Cs2Zn2HfSeS4 (space group #15) by ML-DFT-HSE06 -> electronic polarizability 35.7 Å³ per formula unit
calcium nickel phosphide Ca2NiP2 (space group #12) by ML-DFT-r2SCAN -> absorptive part of the interband relative permittivity at 1.25 eV 9.4
KSnNaCl4 (space group P21/m) by ML-r2SCAN+U+rVV10 shifted to the HSE06 gap -> Abbe coefficient 20.3
Sr2Au3Zn4P (space group P1) by ML-DFT-r2SCAN -> solar-weighted absorptance of an optically thick sample 38.2 %
nickel tin copper germanide NiSnCuGe (space group #216) by ML-DFT-r2SCAN -> estimated band gap with SOC 0.00 eV
Sc2ZrCoCu2Al3 (space group #38) by ML-DFT-r2SCAN -> elastic tensor component C33 170 GPa
yttrium silver sulfide Y5AgS8 (space group #82) by ML-DFT-r2SCAN -> electron eff. mass (ab plane) 1.02 m0
Ba6Ni3Cu (space group P21/m) by ML-DFT-r2SCAN -> maximum Drude plasma frequency 1.72 eV
intermetallic Tb3Ni3Bi4 (space group #220) by ML-r2SCAN+rVV10 -> Poisson ratio (ν) 0.309
NbZnIn2Cu3Pd3 (space group #162) by ML-DFT-r2SCAN -> absorptive part of the interband relative permittivity at 3 eV 13.3
sodium neptunium oxide Na6NpO6 (space group #148) by ML-r2SCAN shifted to the HSE06 gap -> n∞ 1.73
vanadium cobalt ruthenium carbide V9CoRu2C3 (space group #221) by ML-DFT-PBEsol -> ferromagnetic stabilization energy relative to the lowest competing magnetic order 0 meV per magnetic atom
Ga3AlAs4 (space group P-43m), As on Ga's site, in the growth that favours it most by ML-r2SCAN with HSE06 band edges (remark: further charges may be stable) -> defect formation energy of the +1 charge state for EF at the valence band edge 0.76 eV
Zr2Sc4Ge3Sb3 (space group #12) by ML-DFT-r2SCAN -> maximum Drude plasma frequency 2.92 eV
S5H2F4N2 (space group #62) by ML-r2SCAN+rVV10 -> energy separation to the next conduction band 0.00 eV
CoSbS4 (space group #109) by ML-r2SCAN+U -> electron effective mass along [001] 0.62 m0
CaF2(111)/Sb2Te2Se(0001) stack by ML-r2SCAN+rVV10 with HSE06 band edges -> electron barrier from Sb2Te2Se into CaF2 4.45 eV
intermetallic Ti6MoPd5 (space group #65) by ML-DFT-r2SCAN -> colour parameter L* 78.5
Hf2Zr2PtSe (space group P1) by ML-DFT-r2SCAN -> Im(ε) at 633 nm 21.7
scandium vanadium oxide Sc2V3O8 (space group #2) by ML-r2SCAN+U shifted to the HSE06 gap -> optical absorption coefficient for vertical transitions at a wavelength of 589 nm 11.7 per μm
Tm2O3 (space group Ia-3) by ML-GW (G0W0 from r2SCAN) (remark: 4f levels left out) -> estimated minimum direct band gap 6.36 eV
P5Nb3O12 (space group #146), neutral point defect V_O by ML-DFT-r2SCAN -> change in total supercell magnetisation on introducing a vacancy 0.000 Bohr magnetons
K2TaSbO6 (space group #146) by ML-DFT-HSE06 -> electronic zero-frequency reflectivity R(0) 0.081
gadolinium rhodium boride Gd2RhB6 (space group #55) by ML-DFT-r2SCAN -> DOS at the Fermi level 0.210 per eV per atom